CsWAsO₆ (#46) by ML-r2SCAN, quasi-harmonic to first order -> mean linear thermal expansion at 300 K by r2SCAN 8.6 10⁻⁶/K
PtGe (platinum monogermanide) (#62) by ML-r2SCAN -> mean linear thermal expansion at 300 K 11.6 ppm/K